crystal & space group & system & method & E_f [eV] \\
\hline
magnesium titanium trioxide & Ibca & neutral Ti vacancy defect, Ti-rich & ML-r2SCAN+U & 14.6 \\